A fitted model's guesses for known or invented materials (not calculations)

Bi1 La1 O8 V2 (No. 119) by ML-r2SCAN -> static dielectric constant 33
Ba₃Pt–a-HfSiO₄ interface by ML-r2SCAN (remark: a learned potential made the glass; this method failed a lab check) -> effective work function 3.6 eV
Li4Fe3Cr3V2O16 (P-1) by ML-r2SCAN -> electronic permittivity 5.6
Ca1 N3 Re1 (No. 12) by ML-G0W0 with spin-orbit coupling -> predicted band gap 2.5 eV
CdSe/CdSe0.8125Te0.1875 on ZnTe(001) by ML-HSE06+SOC (remark: this method failed a lab check) -> hole barrier from the first layer into the second -0.3 eV
Y(CO3)2 (R-3m), (01-18) surface by ML-r2SCAN -> surface energy 0.3 J/m2
AgNOF4 (Cc), (010) surface by ML-r2SCAN+U -> ionization energy 7.7 eV
Ag3 Cl4 K1 (No. 225) by ML-r2SCAN -> shear modulus 8 GPa
barium pyrovanadate (Ba₂V₂O₇) (No. 2), (100) surface, from the bulk band edges by ML-HSE06 -> ionization energy 7.8 eV
Ag2 In1 O4 Sc1 (No. 164), V(O) defect by ML-HSE06 (remark: further charges may be stable) -> transition level above valence band (+1/0) 1.3 eV
Sr₀.₅Pb₀.₅Sn₀.₇₅Ti₀.₂₅O₃/SrZrO₃ heterojunction, (001) orientation, at the in-plane lattice constant of Sr₀.₅Pb₀.₅HfO₃ by an ML model of a dielectric-dependent hybrid+SOC (remark: this method failed a lab check) -> electron barrier from the first layer into the second 1.0 eV
Sr2ZnSb2 (P1), (010) surface by ML-r2SCAN+rVV10 -> surface energy 0.7 J/m2
Be3 Mn1 Sc8 Se16 (No. 8), temperature: 300 by ML-r2SCAN+rVV10 -> mean lattice thermal conductivity with one isotope of each element at 300 K by the Boltzmann equation in r2SCAN 4 W/(m K)
P3 Sc1 (No. 166) by ML-r2SCAN+rVV10, quasi-harmonic to first order -> mean linear thermal expansion at 300 K by r2SCAN 8 10⁻⁶/K
Ca1 Mn1 O8 P2 Sr1 (No. 2) by ML-HSE06 -> electronic permittivity 2.7
yttrium orthovanadate (YVO₄) (No. 14) by ML-r2SCAN (remark: without LO-TO splitting) -> highest zone-center phonon frequency 931 cm-1
CsUO3F (P21/m) by ML-HSE06 -> predicted band gap 4.0 eV
Sc2SiTe5 (P-1), (001) surface by ML-r2SCAN+rVV10 -> surface energy 0.2 J/m2
C₁₃H₁₅GaN₂ (No. 2) by ML-r2SCAN+rVV10 -> mean electron effective mass 6 m_e
Ba1 Li1 Lu1 S3 (No. 12) by ML-r2SCAN -> mean electron effective mass 0.4 m_e
ScPd₃/O-terminated diamond(001) Schottky contact by ML-r2SCAN with HSE06 band edges (remark: this method failed a lab check) -> electron barrier 3.6 eV
C₁₆H₂₄N₆O₁₀ (No. 2) by ML-HSE06 -> predicted band gap 4.0 eV
amorphous Ta77P20Al3 oxide by ML-r2SCAN+rVV10 (remark: a learned potential made the glass) -> formation energy -2.9 eV/atom
Fm-3m NaF(100) on P4/mbm Ta3B2(110) by ML-r2SCAN+rVV10 (remark: this method failed a lab check) -> work of separation 0.9 J/m²
Al1 Cu1 Mg8 Te16 Zn6 (No. 121), Nb(Mg) defect by an ML model of the study of a defect (r2SCAN, against HSE06's band edges, with one trapped carrier's self-interaction removed) (remark: further charges may be stable) -> defect's formation energy in mid-gap, under the growth that favours it 2.3 eV
Ca24 Cu1 Mg7 O32 (No. 1), (011) surface, from the bulk band edges by ML-r2SCAN -> ionization energy 3.4 eV
Ba2 Ga1 Ge1 N1 (No. 11), temperature: 300 K by ML-r2SCAN -> isotopically pure lattice thermal conductivity 2.6 W/(m K)
scandium (Sc) (No. 139), antimony dissolved at low concentration by ML-r2SCAN -> heat of solution from its element -2.3 eV
F6 Mn1 Nb1 (No. 225) by ML-r2SCAN+U -> shear modulus 24 GPa
interface between a-Y₀.₇Nd₀.₃O₁.₅ and 4H-SiC by ML-r2SCAN with hybrid band edges (remark: a learned potential made the glass; this method failed a lab check; 4f levels left out) -> electron barrier -0.2 eV
BL NbCoAs₂ by ML-r2SCAN+rVV10 (remark: this method failed a lab check) -> work of separation 0.43 J/m²
Pt1 Rh2 Zn1 (No. 119), (211) surface by ML-r2SCAN -> work function 4.8 eV